According to ML-DFT-r2SCAN, DyAgGa intermetallic (P6̄2m) has an elastic constant (C11) of 138 GPa.
At the ML-DFT-r2SCAN level, Cr₅Rh₆Ir intermetallic (Immm) shows an elastic constant (C11) of 346 GPa.
According to ML-DFT-r2SCAN, W₂Al₃ intermetallic (P4/m) has an elastic constant (C11) of 304 GPa.
According to ML-DFT-r2SCAN, ordered YNi₂Zn₀.₅Mg₁.₅ (P4̄m2) has an elastic constant (C11) of 106 GPa.
At the ML-DFT-r2SCAN level, the gadolinium molybdenum carbide GdMoC₄ (Pbam) shows an elastic constant (C11) of 425 GPa.
At the ML-r2SCAN+rVV10 level, the sodium gallium selenide NaGaSe₂ (I4̄m2) shows an elastic constant (C11) of 73 GPa.
At the ML-DFT-r2SCAN level, B₂OPt₄ (I4/mmm) shows an elastic constant (C11) of 356 GPa.
At the ML-DFT-r2SCAN level, BaAgAu₂Zn₂ intermetallic (P3̄m1) shows an elastic constant (C11) of 118 GPa.
According to ML-DFT-r2SCAN, Sc₅Ga₃ intermetallic (C2/m) has an elastic constant (C11) of 136 GPa.
According to ML-DFT-r2SCAN, SrMg₄Co intermetallic (Pmma) has an elastic constant (C11) of 51 GPa.
At the ML-DFT-r2SCAN level, Re3In4Sn4 (C2/m) shows an elastic constant (C11) of 157 GPa.
At the ML-DFT-r2SCAN level, Ti5MnZn4PdAu5 (P4/mmm) shows an elastic constant (C11) of 185 GPa.